Surrogate-model predictions (not simulated directly)

Calculations on Nb(110) bonded to MoO3(100) with ML-r2SCAN+rVV10 with HSE06 band edges yield an electron barrier of 0.34 eV. With ML-r²SCAN, we obtain for the (011) surface of gallium tantalum nitride (GaTa3N6) in Pna21 an ionization energy of 6.01 eV. Calculations on cubic BeS(111)B/cubic ErAuSn(100) with ML-r2SCAN+rVV10 with HSE06 band edges (remark: 4f levels left out) yield a valence offset (film less substrate) of -2.81 eV. With ML-r²SCAN, we obtain for potassium titanium fluoride (K2TiF6) in P63mc a static dielectric constant of 7.3. With ML-r²SCAN, we obtain for the (100) surface of zinc titanium nitride (ZnTiN2) in I-42d (from the bulk band edges) an ionization energy of 4.55 eV. Calculations on Li on Ge's site in Gd2Ge2O7 in C2/m with ML-r2SCAN with HSE06 band edges (remark: further charges may be stable) yield a transition level above valence band (0/-1) of 2.10 eV. Calculations on TiO2–ZrO2–SiO2 glass (60 mol% TiO2, 36 mol% ZrO2, 4 mol% SiO2) with ML-r2SCAN+rVV10 (remark: a learned potential made the glass) yield a formation energy of -3.42 eV/atom. With ML-HSE, we obtain for the (100) surface of gallium indium arsenide (Ga7InAs8) in F-43m (from the bulk band edges) an ionization energy of 4.93 eV. With ML-r²SCAN, we obtain for HfZr3S5Se(001) in Cmcm a work function of 4.48 eV. Calculations on Sr5Re3O15F in P63cm with ML-r²SCAN yield an electron effective mass of 20.8 electron masses. With ML-r2SCAN+rVV10, we obtain for titanium zinc nitride (Ti2ZnN) in Cmcm a formation energy of -1.22 eV per atom. With ML-r2SCAN+rVV10, we obtain for Si0.69Zr0.31O0.86N0.76 glass (remark: a learned potential made the glass) a Young's modulus of 140 GPa.